ML estimates for known or invented materials (not calculations).

compound, space group, method, predicted E_gap [eV]
GaHfSe, P4/nmm, ML-r²SCAN, 0.00
CaTcP, P4/nmm, ML-r2SCAN+rVV10, 0.00